Ba2NiMoS6 (Fm-3m), Ba migration by the vacancy mechanism, charge: 2, path: the easiest by ML-r2SCAN+U on a learned potential's paths => migration energy ΔEm 2.2 eV
monoclinic Ca4Ta25O40 (P2/m, no. 10), (100) face by ML-r2SCAN => E_vac − EF 3.3 eV
orthorhombic Sc3Pt4Zn4 (Immm, no. 71), (013) face by ML-RPBE => Ead of S using RPBE -1.9 eV
monoclinic CrFe3Si4 (P21, no. 4), (100) face by ML-r2SCAN => E_vac − EF 4.4 eV
a-H47Zr35Si18 (mass density 2.753 g cm⁻³) by ML-r2SCAN+rVV10 (remark: a learned potential made the glass) => Young's modulus E 183 GPa
film of VNi3 on ZnO(0001) by ML-r2SCAN with HSE06 band edges (remark: this method failed a lab check) => n-type SBH -0.7 eV
Ga0.5625In0.4375Sb/Ga0.25In0.75As interface on a (001) GaSb substrate by ML-HSE06 + SOC (remark: this method failed a lab check) => barrier height for holes going from In0.4375Ga0.5625Sb to In0.75Ga0.25As 0.6 eV
film of cubic Pd3Sn(111) on fluorite CaF2(111) by ML-r2SCAN+rVV10 with HSE06 band edges (remark: this method failed a lab check) => n-type SBH 4.1 eV
Al0.9375In0.0625As/Ga0.0625Al0.9375As interface on a (110) Al0.4375Ga0.5625P substrate by ML-HSE06 + SOC (remark: this method failed a lab check) => barrier height for holes going from In0.0625Al0.9375As to Al0.9375Ga0.0625As 0.1 eV
TlMnAlO5 (Pbam), (110) surface by ML-r2SCAN => valence band maximum below the vacuum level 6.5 eV
Cmcm CrB(010) on Pm-3m CsPbBr3(100) by ML-r2SCAN+rVV10 with HSE06 band edges (remark: this method failed a lab check) => n-type SBH 0.5 eV
monoclinic Y6Pd2Al (C2/m, no. 12) by ML-r2SCAN => bulk elastic modulus 59 GPa
tetragonal Bi2ZnFeO6 (P4mm, no. 99) by ML-r2SCAN+U => plasma energy ħω_p 1.2 eV
triclinic CaAs2S4 (P1, no. 1) by ML-r2SCAN+rVV10 => formation energy from the elements -0.8 eV/atom
a-Sm0.6Ti0.4O1.7 on a GaAs substrate by ML-r2SCAN with hybrid band edges (remark: a learned potential made the glass; this method failed a lab check; 4f levels left out) => conduction-edge offset (Sm0.6Ti0.4O1.7 minus GaAs) 1.5 eV
Cs2SiS3O12 (P1) by ML-r2SCAN => hole mass 18 m_0